These calculated values have been blurred a little, so none is exact

| crystal | symmetry | case | method | remark | result |
|---|---|---|---|---|---|
| diamond cubic Si | Fd-3m | nearest-neighbor pair of Zn substituting for Si and a B atom occupying a Si site | approximate HSE06 | - | transition level above valence band (-1/-2) 0.36 eV |
| β-Si3N4 | P63/m | nearest-neighbor pair of an O_N substitution and boron in place of one silicon atom | approximate HSE06 | - | position of the 0/-2 level above the VBM 4.9 eV |
| bixbyite Sc2O3 | - | N on O's site next to interstitial H | approximate HSE06 | - | location of ε(+3/0) above the valence band edge 1.02 eV |
| monoclinic HfO2 | - | nearest-neighbor pair of a missing hafnium atom and a tungsten atom occupying a hafnium site | approximate HSE06 | W_Hf–v_Hf(-4) may not be converged; W_Hf–v_Hf can rearrange into a lower defect | thermodynamic -3/-4 level above the valence band 4.41 eV |
| 4H-SiC | - | As on Si's site next to B on C's site | approximate HSE06 | - | energy of the +1/0 transition above the valence band top 0.04 eV |
| monoclinic ZrO2 | - | La at a Zr site next to Sc substituting for Zr | approximate HSE06 | the host may rearrange around La_Zr–Sc_Zr(0) | 0/-2 thermodynamic level (from VBM) 1.52 eV |
| 2H-MoS2 | P63/mmc | first-neighbour pair formed by an empty S lattice site and C occupying one S site | approximate HSE06 | - | -1/-2 charge-state transition energy above the VBM 1.44 eV |
| rhombohedral LaAlO3 | R-3c | N_O-N_O pair | approximate HSE06 | - | transition level above valence band (+1/0) 2.22 eV |
| α-Al2O3 | R-3c | nearest-neighbor pair of a missing O atom and La on the Al site | approximate HSE06 | - | energy of the +1/0 transition above the valence band top 4.5 eV |
| Hf0.5Zr0.5O2 in hafnia's polar orthorhombic form, with Hf and Zr in alternate (001) planes | - | La_Hf substitution next to Y on the Hf site | approximate HSE06 | the host may rearrange around La_Hf–Y_Hf(+1) | transition level above valence band (+1/0) 0.8 eV |
| bixbyite In2O3 | Ia-3 | nitrogen replacing an oxygen atom | approximate HSE06 | N_O(+5) may not be converged | +5/+4 ionization level above the VBM -0.31 eV |
| zinc-blende SiGe | F-43m | vacancy on the Si site, an ordered alloy | approximate HSE06 | - | -2/-3 level relative to the VBM 1.04 eV |
| InGaZnO4 | P2/m | complex of Al at a Ga site and a F atom at an interstitial site, an ordered alloy | approximate HSE06 | Al_Ga–F_i(+1) can rearrange into a lower defect; Al_Ga–F_i can rearrange into a lower defect | transition level above valence band (+2/+1) 0.02 eV |
| h-BN | - | N_B-V_B pair | approximate HSE06 | - | -1/-2 level relative to the VBM 4.32 eV |
| 2H-WS2 | - | O_S-V_W pair | approximate HSE06 | O_S–v_W(-3) may not be converged | -2/-3 level, VBM-referenced 1.52 eV |
| zinc-blende GaAs | - | B on Ga's site next to a vacancy of As | approximate HSE06 | B_Ga–v_As can rearrange into a lower defect | transition level for +3/+1 relative to the VBM 0.07 eV |
| quartz-type GeO2 | - | P substituting for Ge with one Y atom in place of a host Ge atom as its nearest neighbour | approximate HSE06 | the host may rearrange around P_Ge–Y_Ge(+2) | ε(+2/+1) above the valence band maximum -0.07 eV |
| monoclinic Ga2O3 | - | substitutional N on the O sublattice | approximate HSE06 | - | E(0/-1) − E_VBM 2.35 eV |
| α-GaN | - | Mn-on-Ga substitution and Li occupying one Ga site side by side | approximate HSE06 | - | (-1/-2) level measured from the valence band maximum 1.57 eV |